Surrogate-model predictions for materials that may not exist (not calculations)

Calculations on P63/mmc Mg(10-10) on Fm-3m Al(110) with ML-r2SCAN+rVV10 yield a Φ(film) − Φ(substrate) of -0.50 eV.

Calculations on cubic PtSn2(111) covered by marcasite-type CuSe2(010) with ML-r2SCAN+rVV10 yield a Φ(film) − Φ(substrate) of 0.89 eV.

Calculations on P63/mmc Hf(10-10) on P63/mmc AlTi4N3(0001) with ML-r2SCAN+rVV10 yield a Φ(film) − Φ(substrate) of -0.94 eV.

Calculations on WSb(10-10) (P-6m2) covered by orthorhombic Zr3AlN(010), lattice match 4 with ML-r2SCAN+rVV10 yield a Φ(film) − Φ(substrate) of -0.83 eV.

Calculations on cubic CoSi2(111) covered by C40 NbGe2(0001) with ML-r2SCAN+rVV10 yield a Φ(film) − Φ(substrate) of -0.92 eV.

Calculations on B2 YAg(110) covered by orthorhombic ZrGe2(001) with ML-r2SCAN+rVV10 yield a Φ(film) − Φ(substrate) of 0.95 eV.

With ML-r2SCAN+rVV10, we obtain for hexagonal AuSn(10-11) covered by trigonal Sc2C(0001) a Φ(film) − Φ(substrate) of -0.38 eV.

With ML-r2SCAN+rVV10, we obtain for hexagonal YCu5(0001) covered by hexagonal Ti2AlC(0001) a Φ(film) − Φ(substrate) of 0.14 eV.

With ML-r2SCAN+rVV10, we obtain for cubic TiC(100) covered by cubic RuAl(100) a Φ(film) − Φ(substrate) of -0.10 eV.

With ML-r2SCAN+rVV10, we obtain for C2/m Ni3Sn4(20-1) on Pnma Cr3C2(001) a Φ(film) − Φ(substrate) of -0.38 eV.

With ML-r2SCAN+rVV10, we obtain for hexagonal Ru2B3(10-12) covered by orthorhombic Pd3Te2(010) a Φ(film) − Φ(substrate) of -0.23 eV.

Calculations on bcc Cr(110) covered by hexagonal Ta2GaC(0001), lattice match 4 with ML-r2SCAN+rVV10 yield a Φ(film) − Φ(substrate) of 0.20 eV.

Calculations on fcc Cu(100) covered by C49 ZrSi2(010), lattice match 3 with ML-r2SCAN+rVV10 yield a Φ(film) − Φ(substrate) of 0.02 eV.

With ML-r2SCAN+rVV10, we obtain for cubic ZrRu(111) covered by fcc Au(111) a Φ(film) − Φ(substrate) of 1.14 eV.

With ML-r2SCAN+rVV10, we obtain for D03 LaMg3(110) covered by hexagonal Pd2Si(10-10) a Φ(film) − Φ(substrate) of 1.08 eV.

With ML-r2SCAN+rVV10, we obtain for P-6m2 MoP(10-11) on Fm-3m Rh2P(110) a Φ(film) − Φ(substrate) of -0.54 eV.

With ML-r2SCAN+rVV10, we obtain for Fm-3m VN(100) on Cmcm ZrSi(010), fit 3 a Φ(film) − Φ(substrate) of -0.77 eV.

With ML-r2SCAN+rVV10, we obtain for trigonal Ta2C(01-11) covered by hexagonal Ti(10-11) a Φ(film) − Φ(substrate) of -0.50 eV.

Calculations on tetragonal V5Si3(101) covered by tetragonal Ta2B(101) with ML-r2SCAN+rVV10 yield a Φ(film) − Φ(substrate) of -0.55 eV.

Calculations on tetragonal Hf3Te2(001) covered by hexagonal ZrNi3(10-10) with ML-r2SCAN+rVV10 yield a Φ(film) − Φ(substrate) of 0.56 eV.

Calculations on hexagonal NbAu2(10-10) covered by monoclinic Ni3Sn4(001) with ML-r2SCAN+rVV10 yield a Φ(film) − Φ(substrate) of 0.19 eV.

Calculations on C40 NbGe2(0001) covered by rhombohedral Y2C(0001) with ML-r2SCAN+rVV10 yield a Φ(film) − Φ(substrate) of -0.37 eV.

With ML-r2SCAN+rVV10, we obtain for cubic TaC(100) covered by cubic TaIr3(100) a Φ(film) − Φ(substrate) of 1.47 eV.

Calculations on tetragonal NbP(101) covered by δ-NbN(100) with ML-r2SCAN+rVV10 yield a Φ(film) − Φ(substrate) of -1.55 eV.